ML MoSi₂N₄ in contact with NbC(100) was studied in ML-r2SCAN+rVV10 with HSE06 band edges (remark: this method failed a lab check), where its barrier height ΦBn equals 0.05 eV.
monolayer PdSe2 on TiN(100) was studied in ML-r2SCAN+rVV10 with HSE06 band edges (remark: this method failed a lab check), where its barrier height ΦBn equals 0.66 eV.
Within ML-r2SCAN+rVV10 with HSE06 band edges, ML Bi₂Te₃ in contact with Sn(101) (remark: this method failed a lab check) is found to have a barrier height ΦBn of -0.65 eV.
ML ZrSe₂ in contact with Cu(110) was studied in ML-r2SCAN+rVV10 with HSE06 band edges (remark: this method failed a lab check), where its barrier height ΦBn equals 0.24 eV.
ML ZrS₃ in contact with Au(100) was studied in ML-r2SCAN+rVV10 with HSE06 band edges (remark: this method failed a lab check), where its barrier height ΦBn equals 0.17 eV.
ML SnS in contact with Ga(010) was studied in ML-r2SCAN+rVV10 with HSE06 band edges (remark: this method failed a lab check), where its barrier height ΦBn equals 0.89 eV.
ML GaTe in contact with Rh(111) was studied in ML-r2SCAN+rVV10 with HSE06 band edges (remark: this method failed a lab check), where its barrier height ΦBn equals 0.87 eV.
ML ZrSe₂ in contact with In(001) was studied in ML-r2SCAN+rVV10 with HSE06 band edges (remark: this method failed a lab check), where its barrier height ΦBn equals 0.24 eV.
Within ML-r2SCAN+rVV10 with HSE06 band edges, ML GaS in contact with Hf(0001) (remark: this method failed a lab check) is found to have a barrier height ΦBn of 1.67 eV.
ML MoSi₂N₄ in contact with Sn(100) was studied in ML-r2SCAN+rVV10 with HSE06 band edges (remark: this method failed a lab check), where its barrier height ΦBn equals 0.44 eV.
ML WSe₂ in contact with VSe₂ was studied in ML-r2SCAN+rVV10 with HSE06 band edges (remark: this method failed a lab check), where its barrier height ΦBn equals 1.56 eV.
Within ML-r2SCAN+rVV10 with HSE06 band edges, ML GaS in contact with Ag(111) (remark: this method failed a lab check) is found to have a barrier height ΦBn of 0.46 eV.
ML α-In₂Se₃ (tetrahedral In down) in contact with Ru(0001) was studied in ML-r2SCAN+rVV10 with HSE06 band edges (remark: this method failed a lab check), where its barrier height ΦBn equals 0.15 eV.
monolayer phosphorene on Td-MoTe2 was studied in ML-r2SCAN+rVV10 with HSE06 band edges (remark: this method failed a lab check), where its barrier height ΦBn equals 0.93 eV.
Within ML-r2SCAN+rVV10 with HSE06 band edges, ML PbI₂ in contact with Cd(0001) (remark: this method failed a lab check) is found to have a barrier height ΦBn of -0.31 eV.
Within ML-r2SCAN+rVV10 with HSE06 band edges, ML WS₂ in contact with Ru(112̄0) (remark: this method failed a lab check) is found to have a barrier height ΦBn of 0.93 eV.
monolayer h-BN on ZrSiSe was studied in ML-r2SCAN+rVV10 with HSE06 band edges (remark: this method failed a lab check), where its barrier height ΦBn equals 3.78 eV.
ML BiOCl in contact with Tl(0001) was studied in ML-r2SCAN+rVV10 with HSE06 band edges (remark: this method failed a lab check), where its barrier height ΦBn equals -0.42 eV.
ML Sb₂Te₃ in contact with Pb(111) was studied in ML-r2SCAN+rVV10 with HSE06 band edges (remark: this method failed a lab check), where its barrier height ΦBn equals -0.25 eV.
ML antimonene in contact with VTe₂ was studied in ML-r2SCAN+rVV10 with HSE06 band edges (remark: this method failed a lab check), where its barrier height ΦBn equals 1.23 eV.
monolayer Sb2Te3 on ZrSiSe was studied in ML-r2SCAN+rVV10 with HSE06 band edges (remark: this method failed a lab check), where its barrier height ΦBn equals 0.33 eV.
Within ML-r2SCAN+rVV10 with HSE06 band edges, monolayer GaSe on VN(100) (remark: this method failed a lab check) is found to have a barrier height ΦBn of 0.54 eV.
ML TiS₃ in contact with HfSiS was studied in ML-r2SCAN+rVV10 with HSE06 band edges (remark: this method failed a lab check), where its barrier height ΦBn equals 0.30 eV.
Within ML-r2SCAN+rVV10 with HSE06 band edges, monolayer MoTe2 on Pd(110) (remark: this method failed a lab check) is found to have a barrier height ΦBn of 0.85 eV.
Within ML-r2SCAN+rVV10 with HSE06 band edges, ML phosphorene in contact with Os(0001) (remark: this method failed a lab check) is found to have a barrier height ΦBn of 0.45 eV.
Within ML-r2SCAN+rVV10 with HSE06 band edges, monolayer WS2 on Fe(100) (remark: this method failed a lab check) is found to have a barrier height ΦBn of 0.49 eV.
ML BiOI in contact with PdBi₂ was studied in ML-r2SCAN+rVV10 with HSE06 band edges (remark: this method failed a lab check), where its barrier height ΦBn equals -0.48 eV.
Within ML-r2SCAN+rVV10 with HSE06 band edges, ML GaTe in contact with NbN(100) (remark: this method failed a lab check) is found to have a barrier height ΦBn of 0.28 eV.
Within ML-r2SCAN+rVV10 with HSE06 band edges, ML antimonene in contact with Re(0001) (remark: this method failed a lab check) is found to have a barrier height ΦBn of 0.76 eV.
Within ML-r2SCAN+rVV10 with HSE06 band edges, ML WSe₂ in contact with NbC(100) (remark: this method failed a lab check) is found to have a barrier height ΦBn of 0.35 eV.
monolayer MoSe2 on NbN(100) was studied in ML-r2SCAN+rVV10 with HSE06 band edges (remark: this method failed a lab check), where its barrier height ΦBn equals 0.33 eV.
ML Bi₂Te₃ in contact with VS₂ was studied in ML-r2SCAN+rVV10 with HSE06 band edges (remark: this method failed a lab check), where its barrier height ΦBn equals 0.26 eV.